Machine-learning estimates, not calculations

hexagonal La2O3, nearest-neighbor pair of a Ge atom occupying a La site and Cu substituting for La
functional: ML-predicted HSE06
binding energy of the +2 complex: 0.51 eV

ZrSiO4 (I41/amd), diffusing Pt interstitials in the +1 charge state, zircon-type
functional: estimated r2SCAN
long-range migration barrier: 0.69 eV